Neural-network predictions for materials that may not exist:

GaSb/InGaSb (In content 12.5%) heterojunction, coherently strained to (110)-oriented InAs0.625Sb0.375 by ML-HSE06 + spin-orbit coupling (remark: this method failed a lab check) -> valence band discontinuity ΔEv (positive if higher in the first layer) 0.02 eV
Zn2TaP3 (Cmc21, #36), Zn on the P site (ZnP) by ML-DFT-HSE06 (remark: further charges may be stable) -> charge-state transition level (0/−1) referenced to the VBM 1.14 eV
a-Ge–Sb–Te–Se (27 at.% Ge, 17 at.% Sb, 46 at.% Te and 10 at.% Se) by ML-r2SCAN+rVV10 (remark: a learned potential made the glass) -> formation energy per atom 0.01 eV per atom
Ag4P2S7(31-1) surface (C2/c, #15), from the bulk band edges by ML-DFT-HSE06 -> valence band maximum below the vacuum level 6.35 eV
BiMg2HgAl5Te9 (P1) by ML-r2SCAN+rVV10 -> incompressibility 34.8 GPa
HgAl2S4 (I-4) by ML-r2SCAN and r2SCAN+rVV10 -> low-frequency dielectric constant 9.8
a-SiO2/(Sc,Bi)Ox/a-HfO2 (Sc:Bi = 75:25 in the interlayer) by ML-DFT-r2SCAN (remark: a learned potential made the glass; this method failed a lab check; the HfO2 is largely crystalline) -> Vt shift -0.307 V
La3YNi4Hg2(100) surface (Immm, #71) by ML-DFT-r2SCAN -> oxygen adsorption energy calculated with the r²SCAN functional -2.57 eV
Ta12Ga13Ge2B3 (Amm2, #38) by ML-DFT-r2SCAN -> formation energy from the elements -0.35 eV per atom
ZrNi2Ga on a GaP(100) substrate by ML-r2SCAN with HSE06 band edges (remark: this method failed a lab check) -> n-type Schottky barrier 1.04 eV
La3SiO6 (R-3), interstitial H by an ML model of the study of a defect (r2SCAN, against HSE06's band edges) (remark: further charges may be stable) -> ΔEf of the defect at midgap under optimal growth conditions for its formation 0.43 eV
CsAuSe (Cmcm, #63), Se vacancy (VSe) by ML-DD-RSH-CAM (remark: further charges may be stable) -> charge-state transition level (+1/0) referenced to the VBM 0.53 eV
amorphous Dy2Si2O7 on InGaAs2 by ML-r2SCAN with hybrid band edges (remark: a learned potential made the glass; this method failed a lab check; 4f levels left out) -> electron barrier height 3.56 eV
In0.6875Ga0.3125As0.6875Sb0.3125/In0.375Al0.625As0.1875Sb0.8125 on GaSb(001) by ML-HSE06 + spin-orbit coupling (remark: this method failed a lab check) -> valence band discontinuity ΔEv (positive if higher in the first layer) -0.05 eV
MgWB4 (C2/m, #12) by ML-DFT-r2SCAN -> shear modulus G 193 GPa
BaCo2B2(001) surface (I4/mmm, #139) by ML-DFT-r2SCAN -> specific surface energy 0.92 J m⁻²